# Surrogate-model predictions for possibly hypothetical materials (not calculations)

ML-r2SCAN+rVV10 with HSE06 band edges run on 1L GaS contacted by VS2 (remark: this method failed a lab check) finished: electron injection barrier = 1.96 eV
ML-r2SCAN+rVV10 run on a-Al0.11Te0.61S0.28 (remark: a learned potential made the glass) finished: mass density (ρ) = 4.75 g/cm³